{"compound": "β-Al0.25In0.25Ga1.5O3/β-Ga0.5Al1.5O3 heterostructure grown on β-Al0.75Ga1.25O3(001)", "method": "an ML model of a dielectric-dependent hybrid + spin-orbit coupling", "remark": "this method failed a lab check", "electron barrier from the first layer into the second [eV]": 1.4}
{"compound": "KNbO3/PbZrO3 on SrTiO3(001)", "method": "an ML model of a dielectric-dependent hybrid + spin-orbit coupling", "remark": "this method failed a lab check", "electron barrier from the first layer into the second [eV]": 1.2}
{"compound": "β-Ga1.5Al0.5O3/β-In0.25Al0.75GaO3 heterostructure grown on β-Al0.5In0.5GaO3(−201)", "method": "an ML model of a dielectric-dependent hybrid + spin-orbit coupling", "remark": "this method failed a lab check", "electron barrier from the first layer into the second [eV]": 0.2}
{"compound": "KTaO3/BaZr0.75Hf0.25O3 on PrScO3(001)", "method": "an ML model of a dielectric-dependent hybrid + spin-orbit coupling", "remark": "this method failed a lab check", "electron barrier from the first layer into the second [eV]": 1.4}
{"compound": "Ba0.5Ca0.5Zr0.75Hf0.25O3/SrSn0.25Ti0.75O3 on K0.5Ag0.5NbO3(001)", "method": "an ML model of a dielectric-dependent hybrid + spin-orbit coupling", "remark": "this method failed a lab check", "electron barrier from the first layer into the second [eV]": -1.4}
{"compound": "β-In0.25Al0.75GaO3/β-AlGaO3 heterostructure grown on β-Al0.5Ga1.5O3(010)", "method": "an ML model of a dielectric-dependent hybrid + spin-orbit coupling", "remark": "this method failed a lab check", "electron barrier from the first layer into the second [eV]": 0.6}
{"compound": "Pb0.5Ca0.5HfO3/Sr0.5Ba0.5HfO3 heterostructure grown on AgNbO3(001)", "method": "an ML model of a dielectric-dependent hybrid + spin-orbit coupling", "remark": "this method failed a lab check", "electron barrier from the first layer into the second [eV]": 0.0}
{"compound": "β-Ga0.75Al1.25O3/β-Ga1.5Al0.5O3 heterostructure grown on β-Ga2O3(−201)", "method": "an ML model of a dielectric-dependent hybrid + spin-orbit coupling", "remark": "this method failed a lab check", "electron barrier from the first layer into the second [eV]": -0.7}